Estimates, from a fitted model

ML-estimated E_g [eV]
In0.25Ga0.75As: 1.09
ZnLa2O4: 4.18
Sn2Sb2O7 (#227): 3.19
Te0.92S0.08: 0.49
Cs2VAgSe4: 1.41
Te0.4WSe1.6: 1.46
AlLuTl2Te4 (#140): 1.09
CuRbS4Tb2: 1.96
Bi0.9Dy0.1VO4: 2.66
Ga2Se0.1Te2.9: 1.11
C6.9Yb0.1H7OS: 2.31
AlGaSb2 (#122): 1.25
TlErP2Se6: 1.81
Hf2NaN3: 2.69
Pd3NiMnSeF10: 2.53
CuRbGeTe3: 0.60
Mn3Cu8Ge3Te2S12: 1.76
ZnSbSe3: 1.48
Cr3SBr3O5: 1.94
ZnCa2As2: 1.49
Bi2IBr0.5Cl0.5O2: 1.88
ZnSeH2O5: 4.65
Li3B5O9: 7.18
InHo4SbS9: 1.99